| Crystal | Space group | Case | Theory | Remark | Result |
|---|---|---|---|---|---|
| MoO(P2O7) | Pnma | - | ML-r2SCAN | - | estimated energy gap 2.3 eV |
| amorphous Ta35Ga24Zr22Hf19 oxide | - | - | ML-r2SCAN | a learned potential made the glass | zero-frequency dielectric constant 18 |
| amorphous Si$_{14.6}$Al$_{14.2}$Sc$_{10.7}$O$_{48.4}$N$_{12.1}$ | - | - | an ML model of a learned potential | - | ρ$_{mass}$ 3.0 g/cm3 |
| Pt$_{3}$LaSb | P4/nmm | (102) face | an ML model of the study of adsorption in HSE06+D4 (starting from r2SCAN's structures) | - | HSE06-D4 E$_{ad}$ of H -0.7 eV |
| crystalline Ir$_{3}$Ag gate on HfO$_{2}$ | - | - | ML-r2SCAN | a learned potential made the glass | work of adhesion W$_{ad}$ for rigid separation 1.3 J m-2 |
| DyTeBr | P4/nmm | (201) surface | ML-r2SCAN+rVV10 | - | surface energy σ 0.5 J m-2 |
| BaSn$_{0.25}$Zr$_{0.75}$O$_{3}$/PbZrO$_{3}$ (substrate: LaInO$_{3}$(001)) | - | - | an ML model of a dielectric-dependent hybrid+SOC | this method failed a lab check | CBM of PbZrO$_{3}$ relative to BaZr$_{0.75}$Sn$_{0.25}$O$_{3}$ -1.1 eV |
| P-4m2 CdZnTe2(112) [zincblende (110)] on I41/amd YPO4(110), fit 2 | - | - | ML-r2SCAN+rVV10 with HSE06 band edges | - | VBM of CdZnTe$_{2}$ relative to YPO$_{4}$ 3.8 eV |
| AgMg(110)/Si$_{3}$N$_{4}$(10−10) (β-silicon nitride structure) interface | - | - | ML-r2SCAN+rVV10 with HSE06 band edges | - | n-type SBH 3.3 eV |
| In$_{0.5}$Ga$_{0.5}$As$_{0.9375}$Sb$_{0.0625}$/GaSb$_{0.25}$As$_{0.75}$ (substrate: Si(110)) | - | - | ML-HSE06+SOC | this method failed a lab check | CBM of GaAs$_{0.75}$Sb$_{0.25}$ relative to In$_{0.5}$Ga$_{0.5}$As$_{0.9375}$Sb$_{0.0625}$ 0.3 eV |
| P6/mmm SrPd5(0001) on P-3m1 Ge2As2Te5(0001) | - | - | ML-r2SCAN+rVV10 | this method failed a lab check | work of interfacial separation 2.1 J m-2 |
| ZnCa$_{2}$Te$_{3}$ | Pnma | Va$_{Te}^{×}$, Te-rich growth conditions | ML-r2SCAN+rVV10 | - | formation energy E$_{f}$ 2.8 eV |